Surrogate-model predictions

When Ag on Si's site next to a vacancy of Si in diamond cubic Si [Fd-3m] is calculated with surrogate hybrid DFT (HSE06) (remark: shallow levels aren't counted), the (−1/−2) CTL below the CBM is 0.04 eV.
We ran estimated hybrid DFT (HSE06) on Ga on O's site next to Si on La's site in hexagonal La2O3 [P-3m1] (remark: shallow levels aren't counted) and found that its (−1/−2) CTL above the VBM is 4.5 eV.
We ran estimated hybrid DFT (HSE06) on S replacing O complexed with Ga replacing Ge in rutile GeO₂ and found that its binding energy for (Ga_Ge-S_O)[+5] formed from Ga_Ge[0] + S_O[+4] + h⁺ (positive = bound) is 2.49 eV.
When diffusion of interstitial Mn in MgO (q=+3) is calculated with ML-estimated DFT (r2SCAN), the migration barrier is 0.93 eV.
When Te replacing O complexed with Nb replacing Si in alpha-quartz SiO₂ is calculated with estimated hybrid DFT (HSE06) (remark: shallow levels aren't counted), the (+2/+1) CTL above the VBM is 0.88 eV.
We ran estimated hybrid DFT (HSE06) on Na replacing Zr complexed with N replacing O in ordered Hf₀.₅Zr₀.₅O₂ [#7] (alloy in an ordered configuration) and found that its binding energy for (N_O-Na_Zr)[−1] formed from N_O[+2] + Na_Zr[−3] (positive = bound) is 1.77 eV.
We ran ML-hybrid DFT (HSE06) on Lu replacing Hf complexed with Fe replacing Hf in polar orthorhombic HfO₂ [#29] and found that its binding energy for Fermi level at the host's own trapped hole's level (positive = bound) is 0.22 eV.
We ran ML-predicted hybrid DFT (HSE06) on F on Te's site next to W on Zn's site in ZnTe [F-43m] (remark: shallow levels aren't counted) and found that its (+1/−1) CTL above the VBM is 1.49 eV.
We ran ML-hybrid DFT (HSE06) on diffusion of the Nb_Y-V_Y complex in YOF [#166] (rhombohedral, q=-1) and found that its migration barrier is 3.45 eV.
We ran surrogate hybrid DFT (HSE06) on Mo replacing Ga complexed with Cl replacing O in beta-Ga₂O₃ [#12] and found that its binding energy for Fermi level in the middle of the gap (positive = bound) is -0.56 eV.
When Se replacing C complexed with Sc replacing Si in 4H-SiC [#186] is calculated with ML-estimated hybrid DFT (HSE06) (remark: shallow levels aren't counted), the (0/−1) CTL above the VBM is 3.09 eV.
When diffusion of the S_O-V_O complex in Sc₂O₃ [#206] (bixbyite, q=+2) is calculated with ML-predicted DFT (r2SCAN), the migration barrier is 1.83 eV.
We ran ML-predicted hybrid DFT (HSE06) on a substitutional Pd dopant complexed with a substitutional C dopant in Ge and found that its binding energy for neutral pair from neutral constituents (positive = bound) is 0.46 eV.
We ran ML-predicted hybrid DFT (HSE06) on Zn replacing Y complexed with Si replacing Y in cubic Y₂O₃ [#206] (remark: shallow levels aren't counted) and found that its (−2/−4) CTL above the VBM is 5.46 eV.
When Li in an interstitial position complexed with Co in an interstitial position in α-Al₂O₃ is calculated with surrogate hybrid DFT (HSE06), the binding energy for Fermi level at the valence band maximum (positive = bound) is -0.89 eV.
We ran ML-estimated hybrid DFT (HSE06) on H in an interstitial position complexed with C in an interstitial position in beta-Si₃N₄ (remark: shallow levels aren't counted) and found that its (−1/−3) CTL above the VBM is 5.32 eV.